We used a machine-learned model to estimate what the named method would give for every value below; these are not calculations or measurements. Some random noise has been added.

Evaluating the work of separation (relaxed, with the impurity staying on whichever surface gives the lower energy) for the interface between Pd(001) and bixbyite-type In2O3(110) containing Si at a coverage of 0.56 ML (remark: not checked against measurements) with surrogate DFT-r2SCAN gives about 1.9 J/m^2.
What does surrogate r2SCAN+rVV10 give for the relaxed work of adhesion of Cr(110)/Y2SiO5(001) with 6.9 atoms of O per square nanometre between film and substrate (remark: this method failed a lab check: a work of adhesion's change between two substrates)? 1.3 J/m^2.
For Mo(110) on TiO2-terminated SrTiO3(001) with B impurities at 8.2e14 cm⁻² where the two meet (remark: not checked against measurements), surrogate DFT-r2SCAN gives the relaxed separation work as 2.2 J/m^2.
As for an overlayer of Ir(001) on RuB2(110) with 4.6e14 O atoms per square centimetre at the buried interface (remark: this method has passed no lab check, and failed one on pairs that react), the relaxed work of separation with surrogate r2SCAN+rVV10 comes out at 2.2 J/m^2.
In the case of an interface holding 6.0 atoms/nm² of F between Ag(111) and VN(001) (remark: this method has passed no lab check, and failed one on pairs that react), the relaxed film-substrate work of separation from surrogate r2SCAN+rVV10 is 1.5 J/m^2.
The surrogate r2SCAN+rVV10 data give the relaxed separation work (lower of the values for leaving the impurity on the film or on the substrate) for Os(0001) deposited over 10.4 Cl atoms per square nanometre on ZrO2-terminated BaZrO3(001) (remark: this method failed a lab check: a work of adhesion's change between two substrates) as about 0.8 J/m^2.
If surrogate DFT-r2SCAN is used for the interface between Rh(111) and Sr2TiO4(001) containing Cl at a dose of 1.3e15 cm^-2 (remark: not checked against measurements), the resulting interfacial work of separation is 0.5 J/m^2.
